Q: What does ML-r²SCAN give for paired Sc-on-V and V-on-Sc antisites in ScVGe (P4/nmm) (charge: 0)?
A: The site-exchange energy for two neighboring atoms is 1.70 eV.

Task: estimate the ML-r²SCAN result for MgSiP (C2/m).
Answer: modulus of elasticity in shear 31.3 GPa

Task: estimate the ML-r²SCAN result for Be (P4132).
Answer: predicted electronic band gap 0.00 eV

Q: What does ML-r2SCAN+rVV10 give for non-crystalline Zn-Ga-Al-Sn-O (cation ratio Zn:Ga:Al:Sn = 32:30:25:13) (remark: a learned potential made the glass)?
A: The Young's modulus (Y) is 116 GPa.

Task: estimate the ML-r2SCAN+rVV10 result for Mg2SnSe3 (P-6m2).
Answer: bulk elastic modulus 58 GPa

Task: estimate the ML-r²SCAN result for ZrNb2Co4Sb4 (I-42m).
Answer: electron effective mass 1.53 m₀

Task: estimate the ML-r2SCAN and r2SCAN+rVV10 result for SrAl2Se2S2 (Cccm).
Answer: static dielectric constant κ 8.3

Task: estimate the ML-r²SCAN result for Ca2ZnAl2GeSn2 (P3m1).
Answer: bulk elastic modulus 52 GPa

Q: What does ML-r²SCAN give for the (110) surface of NbFeSb (F-43m) (from the bulk band edges)?
A: The ionization energy is 4.28 eV.

Q: What does ML-r2SCAN with HSE06's shift give for non-crystalline Zr-Bi-Pb-Ti-O (cation ratio Zr:Bi:Pb:Ti = 41:28:17:14) (remark: a learned potential made the glass; this method failed a lab check)?
A: The predicted Tauc gap energy E_T is 3.54 eV.

Q: What does ML-DD-RSH-CAM give for a missing tellurium atom in Mg2ZnTe3 (Cc) (remark: further charges may be stable)?
A: The transition level ε(−1/0) measured from the VBM is 2.71 eV.

Task: estimate the ML-HSE result for RaGd2Si3O10 (P21/m).
Answer: electronic dielectric constant 3.05

Q: What does ML-r²SCAN give for Sr7Pt2Au2 (Imm2)?
A: The bulk elastic modulus is 32.6 GPa.

Q: What does ML-r2SCAN with HSE06 band edges give for RuZn3 on AlGaN2(10-10) (remark: this method failed a lab check)?
A: The n-type Schottky barrier is 2.14 eV.

Task: estimate the ML-r2SCAN with HSE06 band edges result for barium-site dysprosium in BaSbO2Cl (Cmcm) (in the growth that favours it most) (remark: further charges may be stable).
Answer: ΔH_f (E_F = E_VBM + E_g/2) 1.27 eV

Task: estimate the ML-r²SCAN result for La5Ru2Zn (I4/mcm).
Answer: Drude plasma frequency 2.37 eV